{"compound": "Mg2Zn3Fe4Cu3Ni4", "space_group": "I4/mmm", "method": "ML-DFT-r2SCAN", "luminous transmittance T_lum for a 10 nm thin film [%]": 25}
{"compound": "Mn2Fe2AuIrAl2", "space_group": "P-3m1", "method": "ML-DFT-r2SCAN", "resistivity–mean free path product along the best axis [×10⁻¹⁶ Ω m²]": 17}
{"compound": "BaScF7", "space_group": "Pa-3", "method": "ML-DFT-r2SCAN", "Debye temperature ΘD based on the mean phonon frequency ⟨ω⟩ [K]": 478}
{"compound": "TiPd12Bi3", "space_group": "P4/mmm", "method": "ML-DFT-r2SCAN", "Fermi-level DOS including spin-orbit effects [per eV per atom]": 0.7}
{"compound": "Ce2CoAl10", "space_group": "I4/mmm", "method": "ML-DFT-r2SCAN", "maximum spin moment within an atomic sphere [Bohr magnetons]": 0.9}
{"compound": "NaLi3GeO4", "space_group": "I41/a", "system": "Pm on Li's site", "method": "ML-r2SCAN with HSE06 band edges", "remark": "further charges may be stable; 4f levels left out", "acceptor level (0/-) below Ec [eV]": 0.4}
{"compound": "Zn7Al", "space_group": "P-6m2", "method": "ML-DFT-r2SCAN", "ε2^inter(0.75 eV)": 28}
{"compound": "CoNiCuGa", "space_group": "F-43m", "method": "ML-DFT-r2SCAN", "maximum spin moment within an atomic sphere [Bohr magnetons]": 1.5}
{"compound": "Mn6Zn2B3C2", "space_group": "Cmcm", "method": "ML-DFT-r2SCAN", "maximum spin moment within an atomic sphere [Bohr magnetons]": 2.7}
{"compound": "YAsS3", "space_group": "Pna2_1", "method": "ML-DFT-r2SCAN", "Fröhlich polaron constant α of conduction electrons": 1.5}
{"compound": "K2ZnV2O7", "space_group": "P4_2/mnm", "system": "at T = 300 K", "method": "ML-DFT-r2SCAN", "upper cut-off frequency enclosing 90% of the integrated spectral thermal conductivity κ(ω) [cm^-1]": 280}
{"compound": "Fr2PtCl6", "space_group": "Fm-3m", "method": "ML-r2SCAN with spin–orbit coupling", "spin splitting ΔCB [meV]": 0}
{"compound": "SrGeWO6", "space_group": "P-31c", "method": "ML-DFT-r2SCAN", "vibrational free energy at 50 K [meV per atom]": 69}
{"compound": "SrSnSbAs", "space_group": "R-3", "method": "ML-r2SCAN+rVV10", "elastic constant C13 [GPa]": 25}
{"compound": "FeCuAu2", "space_group": "P4/mmm", "method": "ML-DFT-r2SCAN", "magnitude of the spin polarisation of the Fermi-level density of states [%]": 1}
{"compound": "Zr8Zn3BiPdRh3", "space_group": "P-1", "method": "ML-DFT-r2SCAN", "ρ·λ [×10⁻¹⁶ Ω m²]": 27}
{"compound": "LiCdGaSe3", "space_group": "Cm", "method": "ML-r2SCAN shifted to the HSE06 gap", "birefringence Δn at 589 nm": 0.05}
{"compound": "Rb2SrCdN2", "space_group": "P-4m2", "method": "ML-r2SCAN+rVV10", "electron effective mass along c [m_e]": 0.4}
{"compound": "Pb2InO3Br", "space_group": "P4/nmm", "method": "ML-r2SCAN+rVV10", "ab-plane effective electron mass [m_e]": 0.3}
{"compound": "KTlO2", "space_group": "R-3m", "method": "ML-DFT-r2SCAN", "E_coh (SOC) [eV/atom]": 3.2}
{"compound": "Al2Zn3Ga11Sb4Te12As3", "space_group": "P1", "method": "ML-r2SCAN and r2SCAN+rVV10", "highest longitudinal-optic (LO) polar mode frequency [cm^-1]": 338}
{"compound": "HfNi4Ga", "space_group": "F-43m", "method": "ML-DFT-r2SCAN", "Young's modulus of elasticity [GPa]": 190}
{"compound": "MgNbCo4", "space_group": "F-43m", "method": "ML-DFT-r2SCAN", "luminous transmittance T_lum for a 10 nm thin film [%]": 19}
{"compound": "Si14H14Cl2O2Cr2", "space_group": "P-1", "method": "ML-r2SCAN+rVV10 shifted to the HSE06 gap", "α at 589 nm (direct transitions only) [per μm]": 0}
{"compound": "K3Fe3US8", "space_group": "R-3m", "method": "ML-r2SCAN+rVV10", "energy offset of the next same-spin conduction band [eV]": 0.0}
{"compound": "HfNb2C2", "space_group": "P-3m1", "method": "ML-DFT-r2SCAN", "crystallographic density Dx [g/cc]": 10}
{"compound": "BaW2TiO9", "space_group": "P2_1", "method": "ML-DFT-r2SCAN", "largest electromechanical coupling k_t² [%]": 2.2}
{"compound": "Co2RuWO6", "space_group": "P21/c", "method": "ML-r2SCAN+U shifted to the HSE06 gap", "birefringence Δn at long wavelengths": 0.18}
{"compound": "SrCa2Ag6Cl16F8", "space_group": "P-1", "method": "ML-r2SCAN+U", "vibrational free energy at 600 K [meV per atom]": -159}
{"compound": "Hf4PdAu", "space_group": "P4/mmm", "method": "ML-DFT-r2SCAN", "ε2^inter(0.5 eV)": 46}
{"compound": "MgCaAl2Si2N6", "space_group": "P1", "method": "ML-DFT-r2SCAN", "highest longitudinal-optic (LO) polar mode frequency [cm^-1]": 1034}
{"compound": "RbNiBr3", "space_group": "P63/mmc", "system": "at 300 K", "method": "ML-r2SCAN+U+rVV10", "upper cut-off frequency enclosing 50% of the integrated spectral thermal conductivity κ(ω) [cm^-1]": 53}